At the ML-HSE06 level, orthorhombic Sr2CdP2(1 3 0) [Cmc2_1] (from the bulk band edges) shows a VBM depth below vacuum of 3.43 eV.
According to ML-r²SCAN, cubic Ni3Pd4Ga [Im-3m] has a free-carrier plasma frequency of 4.56 eV.
At the ML-r²SCAN level, amorphous Si54Ta27La19 oxynitride with 31% N (remark: a learned potential made the glass) shows a formation energy E_f of -2.44 eV per atom.
At the ML model of a learned potential level, amorphous Sb–Te–Se–S (17 at.% Sb, 58 at.% Te, 6 at.% Se and 19 at.% S) shows a mass density ρ_m of 5.34 g/cm^3.
At the ML model of the study of a defect (r2SCAN, against HSE06's band edges) level, silicon-site aluminum in hexagonal silicon carbide (SiC) [P6_3mc] (remark: further charges may be stable) shows an E_form (mid-gap Fermi level, growth conditions favoring the defect) of 0.67 eV.
At the ML-GGA-PBEsol level, cubic Tm3Pd8Bi4 [Fm-3m] shows a shear modulus of 26.1 GPa.
According to ML-r2SCAN with HSE06 band edges, Mn on Y's site in Y5ScN6 [C2/m] (in the growth that favours it most) (remark: further charges may be stable) has a defect formation energy at mid-gap of 1.51 eV.
At the ML-r2SCAN with HSE06 band edges level, interstitial Si in Si3As2Se3 [C2] (remark: further charges may be stable) shows an ε(+1/0) − E_v of 1.17 eV.
According to ML-r²SCAN, orthorhombic Ca14ScFeCu28Ge21 [Cmce] has a free-carrier plasma frequency of 2.62 eV.
At the ML-r²SCAN level, C13H17ClN2O3S [P-1] shows a high-frequency dielectric constant of 2.74.
According to ML-r²SCAN, tetragonal Zr8Ge7MoO32(1 1 0) [I-4] (from the bulk band edges) has a VBM depth below vacuum of 5.96 eV.
At the ML-r²SCAN level, a Ti2Pd3/GaN(000-1) stack shows an interface energy of 0.69 J/m².
At the ML-r²SCAN level, rhombohedral MgScAlTiO6 [R3] shows an average electron effective mass of 6.8 m_e.
According to ML-r²SCAN, Mg2Al3 [R-3m] has a free-carrier plasma frequency of 8.57 eV.
According to ML-r²SCAN, the crystalline Au3Cu–a-Al2O3 interface, with 7 interfacial O atoms per nm² (remark: a learned potential made the glass) has an unrelaxed W_ad of 2.17 J/m².
At the ML-r2SCAN+U+rVV10 level, rhombohedral Li4Cu3NiO7F [R3m] shows a bulk elastic modulus of 122 GPa.
According to ML-DD-RSH-CAM with spin-orbit coupling, rhombohedral Ba7OTe6 [R-3] has a predicted band-gap energy of 2.86 eV.
According to ML-r2SCAN+rVV10, amorphous Hf43Zr36Ge14Si7 oxide (remark: a learned potential made the glass) has a ΔE_f of -3.37 eV per atom.
At the ML-r2SCAN+rVV10 level, orthorhombic BiAuO3 [Pnma] shows an effective mass (holes) of 1.83 m_e.
According to ML-r²SCAN, monoclinic YSb3Se6(1 0 -2) [P2_1/m] has an E_surf of 0.14 J/m².
At the ML-HSE06 with spin–orbit coupling level, the GaAs0.6875P0.1875Sb0.125/Si1−xSnx (x = 0.09375) heterojunction, coherently strained to (001)-oriented GaAs (remark: this method failed a lab check) shows a barrier height for holes going from GaAs0.6875P0.1875Sb0.125 to Si0.90625Sn0.09375 of 0.08 eV.
At the ML-r²SCAN level, orthorhombic TiCoAg [Pnma] shows a shear modulus of 44.0 GPa.
According to ML-r²SCAN, tetragonal Sc4TaAl3(2 1 1) [I4/mcm] has an electron work function of 3.58 eV.
According to ML-r2SCAN+rVV10, tetragonal LiFe4B4(1 1 0) [P4_2/n] has an E_surf of 2.26 J/m².